## cubic Ru3V9Ta2Zr4 (space group F-43m, cubic)
ML-r²SCAN results
intrinsic resistivity at 300 K: 116 micro-ohm cm

## monoclinic LaC4 (space group C2/m, monoclinic)
ML-r²SCAN results
intrinsic resistivity at 300 K: 17 micro-ohm cm

## orthorhombic Bi2InRhSc3Ge2 (space group Amm2, orthorhombic)
ML-r²SCAN results
intrinsic resistivity at 300 K: 85 micro-ohm cm

## tetragonal Ni2Se (space group P4/nmm, tetragonal)
ML-PBEsol + spin-orbit coupling results
intrinsic resistivity at 300 K: 28 micro-ohm cm

## Ba2RhAuN (space group P4/mmm)
ML-r²SCAN results
intrinsic resistivity at 300 K: 18 micro-ohm cm

## rhombohedral Fe2La3 (space group R-3, rhombohedral)
ML-r²SCAN results
intrinsic resistivity at 300 K: 248 micro-ohm cm

## monoclinic HfY4N4 (space group C2/m, monoclinic)
ML-r²SCAN results
intrinsic resistivity at 300 K: 28 micro-ohm cm

## hexagonal AlSb (space group P6_3/mmc, hexagonal)
ML-r²SCAN results
intrinsic resistivity at 300 K: 33 micro-ohm cm

## V2CSe2 (space group P-3m1)
ML-r²SCAN results
intrinsic resistivity at 300 K: 71 micro-ohm cm

## CaCu5-type Pt5Sr
ML-PBEsol + spin-orbit coupling results
intrinsic resistivity at 300 K: 20 micro-ohm cm

## Mg3CoAl9Si5 (space group Cm)
ML-r²SCAN results
intrinsic resistivity at 300 K: 52 micro-ohm cm

## orthorhombic Au6Ag9KRb2 (space group Cmmm, orthorhombic)
ML-r²SCAN results
intrinsic resistivity at 300 K: 12 micro-ohm cm

## tetragonal Sn2PdBa2 (space group I4_1/amd, tetragonal)
ML-PBEsol + spin-orbit coupling results
intrinsic resistivity at 300 K: 112 micro-ohm cm

## rhombohedral Pd3Li (space group R32, rhombohedral)
ML-PBEsol results
intrinsic resistivity at 300 K: 19 micro-ohm cm

## Zr2Sc4Se2S3 (space group P-1)
ML-r²SCAN results
intrinsic resistivity at 300 K: 89 micro-ohm cm

## rhombohedral Pt13Sn2Cu11Ga4 (space group R3m, rhombohedral)
ML-PBEsol results
intrinsic resistivity at 300 K: 11 micro-ohm cm